* Rb3Au4 (space group Cmcm): ML-r2SCAN volume-specific absorption cross-section σ_abs/V of a small sphere in H₂O (400–700 nm) 18 μm²/μm³
* Sr2MnIn6As6 (space group P-1): ML-r2SCAN+rVV10 Debye-averaged speed of sound 2.3 km/s
* BiTa3(AsO4)6 (space group R3): ML-r2SCAN C33 65 GPa
* LiTlO (space group P4/nmm): ML-r2SCAN+rVV10 energy spacing of the two uppermost valence bands 0.48 eV